Machine-learning estimates, not calculations

LiF(100) [Fm$\bar{3}$m]/SnF$_{4}$(001) [I4/mmm] by estimated r2SCAN+rVV10 → separation work 0.15 J m-2